## glassy Si<sub>0.48</sub>Mg<sub>0.47</sub>Ti<sub>0.05</sub>O<sub>1.02</sub>N<sub>0.34</sub>
an ML model of a learned potential results
ρ<sub>mass</sub>: 2.8 g/cc

## amorphous Y60Nd28Si12 oxide
an ML model of a learned potential results
ρ<sub>mass</sub>: 5.1 g/cc

## amorphous La53As47 oxide
an ML model of a learned potential results
ρ<sub>mass</sub>: 5.2 g/cc

## amorphous Ge14Si11Se61S14
an ML model of a learned potential results
ρ<sub>mass</sub>: 3.3 g/cc

## glassy 52.5Ga<sub>2</sub>O<sub>3</sub>–16.9La<sub>2</sub>O<sub>3</sub>–30.5MgO (mol%)
an ML model of a learned potential results
ρ<sub>mass</sub>: 4.6 g/cc

## glassy 50GeO<sub>2</sub>–41.3MgO–8.7Al<sub>2</sub>O<sub>3</sub> (mol%)
an ML model of a learned potential results
ρ<sub>mass</sub>: 3.4 g/cc

## glassy Se<sub>7</sub>Ga<sub>13</sub>S<sub>80</sub>
an ML model of a learned potential results
ρ<sub>mass</sub>: 2.5 g/cc

## glassy Mg<sub>0.53</sub>Si<sub>0.39</sub>Ti<sub>0.08</sub>O<sub>1.033</sub>N<sub>0.291</sub>
an ML model of a learned potential results
ρ<sub>mass</sub>: 2.9 g/cc

## glassy Si<sub>0.82</sub>Ta<sub>0.18</sub>O<sub>1.443</sub>N<sub>0.431</sub>
an ML model of a learned potential results
ρ<sub>mass</sub>: 3.4 g/cc

## amorphous Al36Sc31Si20Ta13 oxide
an ML model of a learned potential results
ρ<sub>mass</sub>: 3.9 g/cc

## glassy 54.5SiO<sub>2</sub>–38.5MgO–7Al<sub>2</sub>O<sub>3</sub> (mol%)
an ML model of a learned potential results
ρ<sub>mass</sub>: 2.5 g/cc

## glassy Sr<sub>0.63</sub>Si<sub>0.31</sub>Ti<sub>0.06</sub>O<sub>1.083</sub>N<sub>0.191</sub>
an ML model of a learned potential results
ρ<sub>mass</sub>: 4.0 g/cc